Calculated results with some random noise added

We ran approximate HSE06 on La on Zr's site next to Sr on Hf's site in HfZrO4 (Pc) (an ordered alloy) (remark: the host may rearrange around La_Zr–Sr_Hf(+2); the host may rearrange around Sr_Hf(+2)) and found that its association energy for La_Zr(0) + Sr_Hf(+2) → La_Zr–Sr_Hf(+2) is -0.05 eV.
When the nearest-neighbour pair of the Sb_Sn substitutional defect and N occupying one O site in rutile SnO2 (P42/mnm) is calculated with approximate HSE06, the pair binding energy at total charge 0 is 0.25 eV.
When a single As atom replacing Si next to B occupying one C site in 4H-SiC (P63mc) is calculated with approximate HSE06, the pair binding energy (As_Si(+1) + B_C(-1) → As_Si–B_C(0)) is 1.11 eV.
We ran approximate HSE06 on the 1NN complex of a vacancy on the Y sublattice with a vacant O site in bixbyite Y2O3 and found that its binding energy of the pair in charge state -3 is 0.07 eV.
We ran approximate HSE06 on Mg on Ga's site next to Si on As's site in zinc-blende GaAs and found that its complex binding energy, Mg_Ga(-1) + Si_As(-1) + 2 h⁺ → Mg_Ga–Si_As(0) is 0.13 eV.
When Y on the Hf site beside Ta in place of one Hf atom in monoclinic HfO2 is calculated with approximate HSE06, the reaction energy gain for Ta_Hf(0) + Y_Hf(-1) → Ta_Hf–Y_Hf(-1) is 0.04 eV.
When Al on Si's site next to a vacancy of O in hafnon, HfSiO4 is calculated with approximate HSE06, the binding energy (attraction positive) for Al_Si(-1) + v_O(-2) → Al_Si–v_O(-3) is -1.51 eV.
When a Sn atom occupying a Ga site next to an O interstitial in β-Ga2O3 is calculated with approximate HSE06, the association energy for Sn_Ga(+1) + O_i(+1) → Sn_Ga–O_i(+2) is -0.5 eV.
When the In_Ge-V_Ge complex in diamond-cubic Ge (Fd-3m) is calculated with approximate HSE06, the binding energy of the -2 complex is 1.27 eV.
We ran approximate HSE06 on the first-neighbour pair formed by the As_Si substitutional defect and Al at a site normally held by Si in α-quartz SiO2 and found that its binding energy (positive if they attract) (Fermi level at the conduction band's bottom) is -0.96 eV.
We ran approximate HSE06 on a complex of Si at a N site and an O interstitial in beta-Si3N4 (P63/m) (remark: Si_N–O_i can rearrange into a lower defect) and found that its binding energy with pair and constituents neutral is 4.4 eV.
When Y substituting for La in the first coordination shell of N at a site normally held by O in A-type La2O3 is calculated with approximate HSE06, the defect-pair binding energy for N_O(0) + Y_La(0) → N_O–Y_La(0) is 0.16 eV.
We ran approximate HSE06 on fluorine replacing a nitrogen atom beside carbon on the gallium site in wurtzite GaN and found that its fixed-charge binding energy for C_Ga(+1) + F_N(0) + e⁻ → C_Ga–F_N(0) is 1.5 eV.
We ran approximate HSE06 on the nearest-neighbour pair of a single N atom replacing Se and the Cl-on-Se substitution in zinc-blende ZnSe and found that its E_B (neutral) is 3.4 eV.
We ran approximate HSE06 on the 1NN complex of the C_Al substitutional defect with a vacancy left by a missing O atom in α-Al2O3 (R-3c) (remark: C_Al–v_O(-2) can rearrange into a lower defect; C_Al–v_O can rearrange into a lower defect; the host may rearrange around C_Al(-2)) and found that its binding energy of the -2 complex is 2.41 eV.
When a complex of the O vacancy and a vacant O site in ZrSiO4 (I41/amd) is calculated with approximate HSE06, the binding energy associated with v_O(+2) + v_O(+2) → v_O–v_O(+4) is 0.79 eV.